Machine-learning estimates, not calculations

| crystal | space group | case | theory | result |
|---|---|---|---|---|
| AlN (aluminum nitride) | - | C–Si complex (CAl–SiAl) | estimated HSE06 | binding energy (positive if they attract) (between neutral defects) 2.62 eV |
| beta-silicon nitride | - | Se–vacancy complex (SeN–VSi) | surrogate HSE06 | binding energy (positive if they attract) (between neutral defects) 7.74 eV |
| cubic indium sesquioxide | - | Ca–Mo complex (CaIn–MoIn) | surrogate HSE06 | binding energy (positive if they attract) (between neutral defects) 2.67 eV |
| zinc-blende GaSb | F-43m | Mo on Ga's site next to interstitial Fe | ML-predicted HSE06 | binding energy (positive if they attract) (Mo_Ga(+1) + Fe_i(+1) → Mo_Ga–Fe_i(+2)) -0.05 eV |
| argutite (germanium oxide) | - | Na–O complex (Na_Ge–Oᵢ) | estimated HSE06 | binding energy (positive if they attract) (Fermi level at the valence band's top) 1.63 eV |
| zinc blende SiGe | - | Cu–Fe complex (Cuᵢ–Feᵢ), atomically ordered alloy | estimated HSE06 | binding energy (positive if they attract) (between neutral defects) 0.47 eV |
| 2H-molybdenum(IV) sulfide | - | Hf–Co complex (Hf_Mo–Coᵢ) | ML-HSE06 | binding energy (positive if they attract) (Fermi level at mid-gap) 1.07 eV |
| GaN (gallium(III) nitride) | - | C–N complex (C_N–Nᵢ) | ML-HSE06 | binding energy (positive if they attract) (C_N(-1) + N_i(0) → C_N–N_i(-1)) 0.4 eV |
| alpha-calcium fluoride | - | Hf–Na complex (Hf_Ca–Naᵢ) | ML-HSE06 | binding energy (positive if they attract) (Hf_Ca(+2) + Na_i(+1) → Hf_Ca–Na_i(+3)) -0.66 eV |
| 4H-SiC | P63mc | Cd on C's site next to Mn on C's site | ML-HSE06 | binding energy (positive if they attract) (Cd_C(-2) + Mn_C(0) → Cd_C–Mn_C(-2)) 0.63 eV |
| Ge (germanium) | - | Sn–Mn complex (Sn_Ge–Mnᵢ) | ML-predicted HSE06 | binding energy (positive if they attract) (Fermi level at the conduction band's bottom) 0.07 eV |
| zinc blende ZnS | F4̄3m | Hf–Fe complex (Hf_Zn–Feᵢ) | surrogate HSE06 | binding energy (positive if they attract) (Hf_Zn(+2) + Fe_i(+2) → Hf_Zn–Fe_i(+4)) -1.56 eV |
| theta-aluminium oxide | - | Mn–Cr complex (Mn_Al–Crᵢ) | ML-HSE06 | binding energy (positive if they attract) (Mn_Al(-1) + Cr_i(0) → Mn_Al–Cr_i(-1)) 0.6 eV |
| ceria (CeO2) | Fm-3m | Be on Ce's site next to Fe on Ce's site | ML-estimated HSE06 | binding energy (positive if they attract) (between neutral defects) 0.82 eV |
| A-lanthanum(III) oxide | - | In–vacancy complex (InLa–VLa) | surrogate HSE06 | binding energy (positive if they attract) (In_La(0) + v_La(-1) → In_La–v_La(-1)) 0.46 eV |
| alpha-quartz silicon dioxide | - | K–K complex (Kᵢ–Kᵢ) | surrogate HSE06 | binding energy (positive if they attract) (between neutral defects) 3.9 eV |
| cubic diamond (carbon) | - | Ge–I complex (GeC–IC) | ML-estimated HSE06 | binding energy (positive if they attract) (Ge_C(0) + I_C(+3) → Ge_C–I_C(+3)) -0.98 eV |
| InP (indium(III) phosphide) | - | Nb–Se complex (NbIn–SeP) | ML-predicted HSE06 | binding energy (positive if they attract) (Nb_In(+2) + Se_P(+1) → Nb_In–Se_P(+3)) -0.86 eV |
| monoclinic zirconium oxide | P2₁/c | Fe–Ta complex (FeZr–TaZr) | ML-predicted HSE06 | binding energy (positive if they attract) (Fe_Zr(-1) + Ta_Zr(+1) → Fe_Zr–Ta_Zr(0)) 0.26 eV |
| GaAs (gallium(III) arsenide) | - | Se–K complex (Se_As–Kᵢ) | ML-estimated HSE06 | binding energy (positive if they attract) (Se_As(+1) + K_i(+1) + 2 e⁻ → Se_As–K_i(0)) -0.07 eV |
| HfO2 | Pca21 | W on Hf's site next to interstitial Cu | ML-HSE06 | binding energy (positive if they attract) (W_Hf(-2) + Cu_i(-1) → W_Hf–Cu_i(-3)) 1.24 eV |
| HfZrO₄ (HZO) | Pc | W–vacancy complex (WHf–VZr), atomically ordered alloy | ML-estimated HSE06 | binding energy (positive if they attract) (W_Hf(-3) + v_Zr(-4) → W_Hf–v_Zr(-7)) -1.18 eV |
| wurtzite ZnO | P63mc | Ge on Zn's site next to Y on Zn's site | estimated HSE06 | binding energy (positive if they attract) (Fermi level at the conduction band's bottom) 0.2 eV |
| beta-gallia | - | S–Be complex (S_O–Beᵢ) | ML-predicted HSE06 | binding energy (positive if they attract) (Fermi level at the conduction band's bottom) 0.09 eV |